| Formula | Space group | Functional | Cohesive energy E<sub>c</sub> [eV per atom] |
|---|---|---|---|
| PtSn<sub>2</sub>SrY | C2/m | ML-DFT-r2SCAN | 4.55 |
| Ba<sub>3</sub>O<sub>6</sub>W | Cc | ML-DFT-r2SCAN | 6.04 |
| Zr2MgNi2Au2Al | P-4m2 | ML-DFT-r2SCAN | 4.64 |
| Au<sub>5</sub>Ir<sub>16</sub>Pd<sub>24</sub>Si<sub>10</sub> | Immm | ML-DFT-r2SCAN | 5.37 |
| Au<sub>15</sub>Ca<sub>6</sub>Mg<sub>2</sub>Mn<sub>3</sub>Zn | Cmc2<sub>1</sub> | ML-DFT-r2SCAN | 3.55 |
| Y6Cu3Sb2Au | Cmmm | ML-DFT-r2SCAN | 4.46 |
| Al2SbSe | R3m | ML-DFT-r2SCAN | 3.49 |
| B2S3 | Ama2 | ML-DFT-r2SCAN | 4.68 |
| N<sub>2</sub>Si<sub>9</sub> | P2<sub>1</sub>/c | ML-DFT-r2SCAN | 4.84 |
| Hg<sub>3</sub>InN | P6<sub>3</sub>/mmc | ML-r²SCAN+rVV10 | 1.84 |
| O<sub>5</sub>SeY<sub>2</sub> | Cmcm | ML-DFT-r2SCAN | 5.88 |
| AlSn3Sb | Imm2 | ML-r²SCAN+rVV10 | 3.42 |
| F<sub>7</sub>Hg<sub>3</sub>Tl | C2/m | ML-DFT-r2SCAN | 2.57 |
| AlRh<sub>2</sub>Zn<sub>2</sub> | C2/m | ML-DFT-r2SCAN | 4.05 |
| C4H8AgNO2S | P212121 | ML-r²SCAN+rVV10 | 4.21 |
| CaO<sub>3</sub>Sn | P4mm | ML-DFT-r2SCAN | 5.13 |